Surrogate-model predictions

formula, space group, system, functional, result
monoclinic hafnia, -, magnesium-potassium pair (Mg_Hf–K_i), surrogate DFT-HSE06, binding energy (positive if they attract) (Mg_Hf(-2) + K_i(+1) → Mg_Hf–K_i(-1)) 1.27 eV
4H-silicon carbide, -, bismuth substituting for silicon neighboring vanadium substituting for silicon, estimated DFT-HSE06, binding energy (positive if they attract) (Bi_Si(+1) + vanadium_Si(-1) → Bi_Si–vanadium_Si(0)) 0.66 eV
GaN (gallium nitride), -, arsenic-niobium pair (As_N–Nb_Ga), estimated DFT-HSE06, binding energy (positive if they attract) (As_N(0) + Nb_Ga(+2) → As_N–Nb_Ga(+2)) 0.25 eV
alpha-quartz silica, "P3_221, #154", beryllium-hydrogen pair (Be_Si–H_i), surrogate DFT-HSE06, binding energy (positive if they attract) (Fermi level at the valence band's top) 0.94 eV